formula  symmetry  system  theory  remark  result
Ba2NF(0001)/NbIr3(100)  -  -  ML-r2SCAN+rVV10  this method failed a lab check  W_sep 1.8 J m-2
Zr3Au on an AlN(10-10) substrate  -  -  ML-r2SCAN with HSE06 band edges  this method failed a lab check  electron Schottky barrier 2.4 eV
Sc3Cu intermetallic  Pnma, #62  (0 1 1)-oriented surface  ML-r2SCAN meta-GGA  -  specific surface energy 1.4 J m-2
GeIn2O3(OH)  P1, #1  -  ML-r2SCAN+D4  -  rigidity modulus 27 GPa
PbTiO3–KSbO3 heterointerface, strained to NaSbO3 (001)  -  -  an ML model of a dielectric-dependent hybrid + SOC  this method failed a lab check  ΔEv (PbTiO3 relative to KSbO3) 1.8 eV
Al2TeHO6  P3121, #152  -  ML-r2SCAN, over all directions  -  electron band mass 2.3 m_0
Cu(001) deposited on SrO(001)  -  -  ML-r2SCAN+rVV10 with HSE06 band edges  -  electron Schottky barrier 2.2 eV
VIr3 on a SiGe(001) substrate  -  -  ML-r2SCAN with HSE06 band edges  this method failed a lab check  electron Schottky barrier 0.8 eV